Learned estimates of DFT results for possibly hypothetical materials (not calculations).

We ran ML-DFT-r2SCAN on ZnAu3Ga [P2_1/m] and found that its minimum plasma frequency is 5.91 eV.
When Ra6Se5 [C2/m] is calculated with ML-r2SCAN+rVV10, the minimum plasma frequency is 1.87 eV.
When ordered Ba2Mg2Si0.6Sn0.4 [C2/c] is calculated with ML-DFT-r2SCAN, the minimum plasma frequency is 0.85 eV.
We ran ML-DFT-r2SCAN on Sc2Ru5GeHf2 [P4/mbm] and found that its minimum plasma frequency is 2.83 eV.
When Nb15Co3SiW14 [Ibca] is calculated with ML-DFT-r2SCAN, the minimum plasma frequency is 2.91 eV.
When Ca4PdAg3 [P4/mmm] is calculated with ML-DFT-r2SCAN, the minimum plasma frequency is 5.51 eV.
When Sr2Zn3Rh2 [C2/m] is calculated with ML-DFT-r2SCAN, the minimum plasma frequency is 2.95 eV.
When SrRh2Ga2 [P4/nmm] is calculated with ML-DFT-r2SCAN, the minimum plasma frequency is 2.38 eV.